| compound | space group | theory | hole mass [m₀] |
|---|---|---|---|
| FeAl₂ScGe₄O₁₄ | #2 | ML-r2SCAN+U | 7.6 |
| CdHgS2 | P-4m2 | ML-r2SCAN | 0.76 |
| KAsH₂SeO₃ | #14 | ML-r2SCAN+rVV10 | 5.3 |
| Bi₂VYSe₄O₄ | #63 | ML-r2SCAN | 0.61 |
| In₂Te₃O₉ | #176 | ML-r2SCAN | 7.1 |
| Ca3Sc3Ag3Te2S13 | P3m1 | ML-r2SCAN | 0.82 |
| TlSbS₂ | #2 | ML-r2SCAN+rVV10 | 0.72 |
| LiLuTe₂O₈ | #12 | ML-r2SCAN | 2.62 |